These calculated values have been blurred a little, so none is exact

{"compound": "monoclinic HfO2", "space_group": "P2_1/c", "system": "In_Hf-Cu_i pair", "method": "approximate HSE06 hybrid DFT", "remark": "the host may rearrange around In_Hf–Cu_i(-3); some electrons of In_Hf–Cu_i(-3) may be the host's own; a lower state of In_Hf–Cu_i(-3) may be missing", "association energy (In_Hf¹⁻ + Cu_i¹⁻ + e⁻ -> (In_Hf-Cu_i)³⁻, isolated defects minus complex) [eV]": 0.5}